Estimated by a model fitted to DFT

{"compound": "zinc-blende SiC", "system": "nearest-neighbor Mg_{C}–S_{C} pair", "method": "surrogate HSE06", "E_bind (positive if bound) for (Mg_{C}-S_{C})^{0} from Mg_{C}^{2-} + S_{C}^{2+} [eV]": 1.65}
{"compound": "ordered Hf0.5Zr0.5O2", "space_group": "No. 7", "system": "nearest-neighbor Sb_{Zr}–Li_{i} pair, an ordered alloy", "method": "surrogate HSE06", "E_bind (positive if bound) for (Sb_{Zr}-Li_{i})^{0} from Sb_{Zr}^{-} + Li_{i}^{+} [eV]": 0.41}